ML-r²SCAN predicts that a (100) slab of Sr3AuN (Pnma) has a workfunction of 2.5 eV. ML-r²SCAN gives a (001) slab of W2AlB2 (P2/m) a workfunction of 4.0 eV. ML-r2SCAN with HSE06 band edges predicts that a lanthanum substitutional on calcium in CaAgScS3 (P2_1/m) (in the growth limit that most favours this defect) (remark: further charges may be stable) has a defect formation energy with EF halfway between the VBM and CBM of 0.3 eV. ML-r²SCAN gives a (041) slab of AuIn (Cmcm) a workfunction of 4.3 eV.